Output of a DFT surrogate for real and hypothetical materials (not first-principles results).

Calculations on the H–O antisite pair in C3H2K2O5 (space group P21/c) (charge: 0) with ML-r2SCAN+rVV10 yield a ΔE for site exchange of a nearby atom pair of 2.20 eV.
Calculations on Hf and Al on each other's sites in Hf2Pt9Al (space group P4/mmm) (charge: 0) with ML-r²SCAN yield a ΔE for site exchange of a nearby atom pair of 0.07 eV.
With ML-r²SCAN, we obtain for the C–Pd antisite pair in Pd5C3Bi (space group C2) (charge: 0) a ΔE for site exchange of a nearby atom pair of 4.26 eV.
Calculations on Pd and Te on each other's sites in CaPdTe2 (space group P4/nmm) (charge: 0) with ML-r2SCAN+rVV10 yield a ΔE for site exchange of a nearby atom pair of 2.34 eV.
Calculations on the Tl–Nb antisite pair in Ba2TlNbO6 (space group Fm-3m) (charge: 0) with ML-r²SCAN yield a ΔE for site exchange of a nearby atom pair of 1.09 eV.
Calculations on the Ir–Fe antisite pair in Fe5IrPt2 (space group I4/mmm) (charge: 0) with ML-r²SCAN yield a ΔE for site exchange of a nearby atom pair of 0.04 eV.
With ML-r²SCAN, we obtain for the F–O antisite pair in AlOF (aluminium oxyfluoride) (space group Fddd) (charge: 0) a ΔE for site exchange of a nearby atom pair of 0.88 eV.
With ML-r²SCAN, we obtain for the C–P antisite pair in C6H12O14P2Zn (space group P-1) (charge: 0) a ΔE for site exchange of a nearby atom pair of 3.96 eV.
With ML-r²SCAN, we obtain for the La–Ga antisite pair in Ga7LaN8 (space group Cm) (charge: 0) a ΔE for site exchange of a nearby atom pair of 2.81 eV.
Calculations on the Sb–Ni antisite pair in Y3Ni6Sb2 (space group Im-3m) (charge: 0) with ML-r²SCAN yield a ΔE for site exchange of a nearby atom pair of 2.21 eV.
Calculations on the Ni–Ru antisite pair in NiRuP (space group P4/nmm) (charge: 0) with ML-r²SCAN yield a ΔE for site exchange of a nearby atom pair of 0.63 eV.
Calculations on the Sc–O antisite pair in Sc2O (space group Fd-3m) (charge: 0) with ML-r²SCAN yield a ΔE for site exchange of a nearby atom pair of 6.74 eV.
Calculations on the Pd–C antisite pair in CaPd5C3 (space group P-3) (charge: 0) with ML-r²SCAN yield a ΔE for site exchange of a nearby atom pair of 2.56 eV.
With ML-r²SCAN, we obtain for the In–Pb antisite pair in PbPt2In (space group Fm-3m) (charge: 0) a ΔE for site exchange of a nearby atom pair of 0.06 eV.
With ML-r²SCAN, we obtain for the Rh–W antisite pair in WRh2 (space group Pnma) (charge: 0) a ΔE for site exchange of a nearby atom pair of 1.58 eV.
Calculations on the La–Ir antisite pair in LaZrIr7 (space group C2/c) (charge: 0) with ML-r²SCAN yield a ΔE for site exchange of a nearby atom pair of 3.65 eV.